Estimates, from a fitted model

# ML-estimated volume per atom [Å³]; ML-estimated melting temperature T_m [kelvin]; ML-estimated Young's modulus [gigapascals]
NiAg8 16.37 1158 100
La3InNiO7 14.10 2102 150
CsNbS2 23.7 1611 80
LaFe5Si3O15 11.18 1571 180
La2OSe2 24.3 1863 80
Sr3CaIrO6 14.13 1893 140
C5H3BrNTe (No. 14) 14.81 572 15
LiGe2BO6 10.72 1367 130
TaMnGe 14.69 1883 240
Li2CaO2 10.67 1874 160
NaFeB4O6F3 10.38 1047 90
SiF2 16.94 378 21
Pbcn B4Cl10H6N2Si5 19.61 410 15
ScTiO3 10.75 2331 200
TaSi5 15.12 1711 280
AsWOF9 15.12 374 21